These calculated values have been blurred a little, so none is exact.

For monolayer WTe2 stacked on monolayer Mo0.25W0.75Se2, approximate r²SCAN+rVV10 with HSE06 band edges gives the electron barrier from the lower sheet into the upper as 0.0 eV.
System: monolayer PbI2 stacked on monolayer HfNI; functional: approximate r²SCAN+rVV10 with HSE06 band edges; electron barrier from the lower sheet into the upper: -0.3 eV.
Based on approximate r²SCAN+rVV10 with HSE06 band edges, the electron barrier from the lower sheet into the upper for monolayer CdCl2 stacked on monolayer PtTeSe is estimated at about 0.6 eV.
Within approximate r²SCAN+rVV10 with HSE06 band edges, the electron barrier from the lower sheet into the upper for monolayer WSe2 stacked on monolayer PbI2 comes to 1.1 eV.
The entry for monolayer GaSe stacked on monolayer BiITe records the approximate r²SCAN+rVV10 with HSE06 band edges electron barrier from the lower sheet into the upper as 1.2 eV.
For a system consisting of monolayer YOI stacked on monolayer PbFI, the approximate r²SCAN+rVV10 with HSE06 band edges electron barrier from the lower sheet into the upper is 1.7 eV.
Estimated electron barrier from the lower sheet into the upper for Ca(OH)2 on WTeSe (approximate r²SCAN+rVV10 with HSE06 band edges): 2.92 eV.
Going by approximate r²SCAN+rVV10 with HSE06 band edges, the electron barrier from the lower sheet into the upper for monolayer WSeS stacked on monolayer SbI3 should be -0.05 eV.
Within the approximate r²SCAN+rVV10 with HSE06 band edges approximation, the electron barrier from the lower sheet into the upper for monolayer LaOCl stacked on monolayer ZrNCl takes the value about 2.13 eV.
The short answer is that the approximate r²SCAN+rVV10 with HSE06 band edges electron barrier from the lower sheet into the upper for monolayer MoS2 stacked on monolayer phosphorene is -0.07 eV.
The value we adopt for the approximate r²SCAN+rVV10 with HSE06 band edges electron barrier from the lower sheet into the upper of BiBrTe on HfSe2 is 0.50 eV.
System: Mo0.75W0.25Se2 on WTeSe; functional: approximate r²SCAN+rVV10 with HSE06 band edges; electron barrier from the lower sheet into the upper: 0.19 eV.
The approximate r²SCAN+rVV10 with HSE06 band edges prediction for the electron barrier from the lower sheet into the upper of monolayer PbO stacked on monolayer HfS3 is 2.71 eV.
We report the approximate r²SCAN+rVV10 with HSE06 band edges electron barrier from the lower sheet into the upper for monolayer HfS3 stacked on monolayer InSe as about -0.53 eV.
For LaOCl on PbFI, approximate r²SCAN+rVV10 with HSE06 band edges gives the electron barrier from the lower sheet into the upper as about 1.56 eV.
Applied to monolayer SrFI stacked on monolayer PtTe2, approximate r²SCAN+rVV10 with HSE06 band edges gives the electron barrier from the lower sheet into the upper as 2.05 eV.
